{"compound": "C₁₂H₁₀Cu₃I₃O₆", "space_group": "#55", "method": "ML-r2SCAN+SOC", "spin-splitting strength α in the conduction band [eV Å]": 0.0000}
{"compound": "CuSr₂O₂Br", "space_group": "#166", "method": "ML-r2SCAN+SOC", "spin-splitting strength α in the conduction band [eV Å]": 0.0000}